We used a machine-learned model to estimate what the named method would give for every value below; these are not calculations or measurements. Some random noise has been added.

Within the surrogate r2SCAN approximation, the segregation energy (final minus initial energy as the dopant leaves the semiconductor interior for the best interface site) for the Mo_i defect at the interface of silicon(001) with an overlayer of AuCu₃ (remark: an idealized interface) takes the value -1.2 eV.
Within the surrogate HSE06 approximation, the E_bind for neutral pair from neutral constituents (positive if bound) for the W–vacancy complex (WB–VN) in h-boron nitride takes the value about 3.9 eV.
We report the surrogate r2SCAN bulk-to-interface segregation energy for the Er₅Si₃ (Mn5Si3 type)/silicon(001) heterointerface hosting one Ru atom in an interstitial position (remark: an idealized interface) as -2.6 eV.
According to surrogate HSE06, the binding energy (energy cost of separating the pair) for neutral defects for a defect pair of a Na-on-Sn substitution and a Cl-on-O substitution in rutile SnO2 equals about 4.26 eV.
In surrogate HSE06, the binding energy of the complex for neutral pair from neutral constituents (> 0 is attractive) associated with the scandium–antimony complex (ScGe–SbSi) in zinc-blende Si0.5Ge0.5 (ordered alloy phase) is 2.05 eV.
For the E$_{bind}$ (positive if bound) for neutral defects of a Ca-on-Cu substitution neighboring a Ni-on-Cu substitution in Cu$_2$O (#224), surrogate HSE06 yields 0.8 eV.
This section concerns a pair made of Y on a lattice site and Sc at an interstitial site (Y_Si–Sc_i) in Si (silicon), whose binding energy (positive if they attract) (between neutral defects) in surrogate HSE06 is 2.41 eV.
The surrogate HSE06 data give the binding energy (neutral defects, > 0 is attractive) for the complex formed by O-site P and a W interstitial defect in baddeleyite (ZrO2) as about 3.50 eV.
For one P atom in place of a host Si atom at the scandium monogermanide (CrB type)/silicon(001) interface (remark: an idealized interface), the segregation energy (final minus initial energy as the dopant leaves the semiconductor interior for the best interface site) at the surrogate r2SCAN level of theory is -1.2 eV.
At the surrogate HSE06 level, the E_b (neutral pair from neutral constituents, positive means attraction) for F on Si's site next to interstitial F in diamond cubic Si (Fd-3m) is 3.1 eV.
The entry for a single Mg atom replacing Si placed at the calcium monosilicide-on-silicon(110) interface (remark: an idealized interface) records the surrogate r2SCAN energy of segregation (dopant at the optimal interface site minus dopant in the semiconductor) as -1.91 eV.
In the case of cobalt(0001) deposited over O at an areal density of 6.3 nm^-2 on Pt-terminated PtCoO₂(0001) (delafossite structure) (remark: this method has passed no lab check, and failed one on pairs that react), the relaxed separation work from surrogate r2SCAN+rVV10 is 3.31 J/m².
What does surrogate r2SCAN give for the relaxed adhesion energy (work per area to split the interface, minimized over which surface keeps the impurity) of aluminum(111) deposited over S at an areal density of 13.0 nm^-2 on aluminum nitride (101̄0) (wurtzite structure) (remark: not checked against measurements)? 1.0 J/m².
For Liᵢ-Tiᵢ in zincblende GaSb, the surrogate HSE06 binding energy Eb for neutral pair from neutral constituents (energy released on pairing) is about 0.85 eV.
In the case of the As–Sc complex (As_Ge–Scᵢ) in zinc-blende Si₀.₅Ge₀.₅ (long-range-ordered alloy), the binding energy (positive if they attract) (between neutral defects) from surrogate HSE06 is 0.60 eV.
Here the work of separation (relaxed, with the impurity staying on whichever surface gives the lower energy) for lanthanum hexaboride (111) (calcium hexaboride structure) covered first with 1.14 ML of H and then with bismuth(0001) (remark: this method has passed no lab check, and failed one on pairs that react) is given by surrogate r2SCAN+rVV10 as 0.4 J/m².
Within surrogate r2SCAN, the segregation energy for the Te_Si substitutional defect sitting between the nickel germanide film and the SiGe(001) surface (remark: an idealized interface) comes to -2.18 eV.
Note that the surrogate r2SCAN interfacial work of separation (both surfaces relaxed, impurity retained by the one that binds it more strongly) for tantalum(110)/TiO2-terminated strontium titanate (001) (cubic perovskite structure) with 9.9 Cr atoms per square nanometre between film and substrate (remark: not checked against measurements) is 2.3 J/m².
